ML-r²SCAN with spin–orbit coupling gives Ag₂CuTaTe₄ [P-42m] a conduction spin splitting of 43.1 meV.
ML-r2SCAN predicts that LaSnHF₈ [Pnma] (T = 300 K) has a heat capacity weighted anharmonic linewidth percent of frequency of 5.86.